Q: What does ML-r2SCAN meta-GGA give for zircon-type terbium arsenate (temp. 300 K)?
A: The ρc_v is 2.31 MJ/(m³ K).